Estimates, from a fitted model

For each compound: ML-estimated band gap [eV]; ML-estimated volume modulus [GPa]; ML-estimated tensile modulus [GPa]
Zr<sub>0.81</sub>Sc<sub>0.19</sub>O<sub>1.9174</sub> (P4<sub>2</sub>/nmc) = 5.27 180 212
Bi<sub>4</sub>Cl<sub>3</sub>IO<sub>6</sub>Ti = 2.05 45 62
Sn<sub>2</sub>SbO<sub>1.65</sub>Se<sub>0.35</sub>Cl<sub>3</sub> = 2.46 21 28.2
OSe<sub>2</sub> = 2.41 15 24.2
Cu<sub>4</sub>In<sub>5</sub>RbTe<sub>12</sub> = 0.86 28 36.8
Mo<sub>0.4</sub>Sb<sub>0.6</sub>Se<sub>2</sub> = 0.95 32 38.6
Pd<sub>1.5</sub>Mn<sub>13.5</sub>Si<sub>26</sub> = 0.55 150 265
As<sub>3</sub>BIn<sub>2</sub>O<sub>12</sub> = 4.25 60 78
Pt<sub>0.02</sub>Pd<sub>0.98</sub>Se<sub>2</sub> = 0.54 42 56
Nb<sub>2</sub>Cu<sub>2.97</sub>Ni<sub>0.03</sub>O<sub>8</sub> = 2.48 75 107
In1.5Cu0.5Se2.05 = 1.05 46 48.4
O<sub>4</sub>RuW (P6<sub>3</sub>/mmc) = 0.78 230 230
As<sub>2</sub>GeSe<sub>6</sub>Tl<sub>2</sub> = 1.32 23 28.0
Sb<sub>2</sub>Te<sub>2.91</sub>O<sub>0.09</sub> = 0.32 36 45.9
Br<sub>6</sub>Se<sub>3</sub>Tb<sub>4</sub> = 2.89 26 34.7
Zn<sub>2.25</sub>Mg<sub>0.75</sub>N<sub>2</sub> = 1.77 130 172
La<sub>2</sub>As<sub>0.82</sub>P<sub>0.18</sub>CoO<sub>6</sub> = 2.13 140 145
Ga<sub>3</sub>S<sub>6</sub>Y = 2.90 52 68
CdNaO<sub>3</sub>Sm = 3.83 100 118
Si<sub>66</sub>Sm = 0.87 90 135
ClLaSe (Pnma) = 2.60 63 76
FeB2O3F2 = 3.99 90 116
Sr<sub>0.03</sub>Ba<sub>0.97</sub>HfN<sub>2</sub> = 2.14 100 117
GaAs<sub>0.77</sub>Sb<sub>0.23</sub> = 0.93 69 102